Estimated by a model fitted to DFT

## hexagonal Ru(0001) on trigonal Sm<sub>2</sub>O<sub>2</sub>S(01-11)
ML-estimated r2SCAN+rVV10 results
remark: this method failed a lab check: work of separation
work of separation W<sub>sep</sub>: 1.6 J m-2

## cubic ScSe(100) on orthorhombic LaYO<sub>3</sub>(100)
ML-estimated r2SCAN+rVV10 results
remark: this method failed a lab check: work of separation
work of separation W<sub>sep</sub>: 1.1 J m-2

## tetragonal PdHg(110) on orthorhombic CsS(101)
ML-estimated r2SCAN+rVV10 results
remark: this method failed a lab check: work of separation
work of separation W<sub>sep</sub>: 0.5 J m-2

## cubic ZrN(100) on hexagonal C(0001)
ML-estimated r2SCAN+rVV10 results
work of separation W<sub>sep</sub>: 0.8 J m-2

## tetragonal ZnGa<sub>2</sub>S<sub>4</sub>(100) on hexagonal AlN(10-10)
ML-estimated r2SCAN+rVV10 results
work of separation W<sub>sep</sub>: 0.5 J m-2

## rhombohedral RbNdO<sub>2</sub>(10-14) on orthorhombic Y<sub>3</sub>TaO<sub>7</sub>(100)
ML-estimated r2SCAN+rVV10 results
work of separation W<sub>sep</sub>: 1.3 J m-2

## body-centered cubic Mo(100) on cubic Cs<sub>2</sub>TeBr<sub>6</sub>(111)
ML-estimated r2SCAN+rVV10 results
remark: this method failed a lab check: work of separation
work of separation W<sub>sep</sub>: 1.4 J m-2

## P-62m Pd2Si(0001) on P63/mmc InGaO3(0001)
ML-estimated r2SCAN+rVV10 results
remark: this method failed a lab check: work of separation
work of separation W<sub>sep</sub>: 1.8 J m-2